Crystal  Space group  System  Functional  Result
tetragonal Cu₅SiGe  P4/mmm  -  ML-DFT (r2SCAN)  spectral reflectance R(λ) at 450 nm 42 %
TlCuF6  R-3  at 300 K  ML-DFT (r2SCAN)  wavenumber below which vibrational modes carry 50% of the heat current 41 cm^-1
orthorhombic VSnSb  Fmmm  -  ML-DFT (r2SCAN)  estimated band gap with SOC 0.0 eV
orthorhombic Lu₂Co  Fmmm  -  ML-DFT (r2SCAN)  width of the photon-energy range with hyperbolic dispersion 0.00 eV